Compound & Theory & Remark & Schottky barrier height for electrons [eV] \\
\hline
W(111) contact to 1L-GaSe & ML-r2SCAN+rVV10 with HSE06 band edges & this method failed a lab check & 1.56 \\
Sb(01$\bar{1}$2) contact to 1L-MoTe$_2$ & ML-r2SCAN+rVV10 with HSE06 band edges & this method failed a lab check & 0.53 \\
Pd(110) contact to 1L-α-In$_2$Se$_3$ (octahedral In down) & ML-r2SCAN+rVV10 with HSE06 band edges & this method failed a lab check & -0.22 \\
Pt(100) contact to 1L-PbI$_2$ & ML-r2SCAN+rVV10 with HSE06 band edges & this method failed a lab check & 0.93 \\
monolayer BiOI on Y(0001) & ML-r2SCAN+rVV10 with HSE06 band edges & this method failed a lab check & -0.76 \\
monolayer GaS on VN(100) & ML-r2SCAN+rVV10 with HSE06 band edges & this method failed a lab check & 0.40 \\
Au(110) contact to 1L-α-In$_2$Se$_3$ (octahedral In down) & ML-r2SCAN+rVV10 with HSE06 band edges & this method failed a lab check & -0.49 \\
monolayer h-BN on HfTe2 & ML-r2SCAN+rVV10 with HSE06 band edges & this method failed a lab check & 3.75 \\
Ti(11$\bar{2}$0) contact to 1L-Sb$_2$Te$_3$ & ML-r2SCAN+rVV10 with HSE06 band edges & this method failed a lab check & -0.04 \\
As(01$\bar{1}$2) contact to 1L-HfS$_2$ & ML-r2SCAN+rVV10 with HSE06 band edges & this method failed a lab check & 0.25 \\
TiN(100) contact to 1L-α-In$_2$Se$_3$ (octahedral In down) & ML-r2SCAN+rVV10 with HSE06 band edges & this method failed a lab check & -0.55 \\
Ag(100) contact to 1L-WSSe (Se side down) & ML-r2SCAN+rVV10 with HSE06 band edges & this method failed a lab check & 0.76 \\